Learned estimates of DFT results for known or invented materials

We ran ML-DFT-r2SCAN on Zr$_8$MnAsC$_2$S$_9$ [P1, no. 1] and found that its interband part of Im ε(ω) at a photon energy of 1 eV is 11.3.

We ran ML-DFT-r2SCAN on Sr$_2$RhCu [Amm2, no. 38] and found that its interband part of Im ε(ω) at a photon energy of 1 eV is 24.9.

When Rh2CrSi [Fm-3m] is calculated with ML-DFT-r2SCAN, the interband part of Im ε(ω) at a photon energy of 1 eV is 24.9.

We ran ML-DFT-r2SCAN on Sr$_2$Pd$_4$Zn$_3$Sn [P$\bar{4}$m2, no. 115] and found that its interband part of Im ε(ω) at a photon energy of 1 eV is 38.2.

We ran ML-DFT-r2SCAN on Cu$_2$ZnCr [P4/mmm, no. 123] and found that its interband part of Im ε(ω) at a photon energy of 1 eV is 36.2.

We ran ML-DFT-r2SCAN on MgTiAgGa [F$\bar{4}$3m, no. 216] and found that its interband part of Im ε(ω) at a photon energy of 1 eV is 32.4.

We ran ML-DFT-r2SCAN on Mn2AuNb [P4/mmm] and found that its interband part of Im ε(ω) at a photon energy of 1 eV is 32.9.

When Zr2Ca3Al [Fmmm] is calculated with ML-DFT-r2SCAN, the interband part of Im ε(ω) at a photon energy of 1 eV is 34.2.

When Zn2Pb3Bi2 [C2/m] is calculated with ML-r2SCAN+rVV10, the interband part of Im ε(ω) at a photon energy of 1 eV is 55.3.

We ran ML-DFT-r2SCAN on NiRuP [P-62m] and found that its interband part of Im ε(ω) at a photon energy of 1 eV is 34.9.

When ZrTaMoIr [F$\bar{4}$3m, no. 216] is calculated with ML-DFT-r2SCAN, the interband part of Im ε(ω) at a photon energy of 1 eV is 33.8.

We ran ML-DFT-r2SCAN on MgYRh$_2$ [P4/mmm, no. 123] and found that its interband part of Im ε(ω) at a photon energy of 1 eV is 27.2.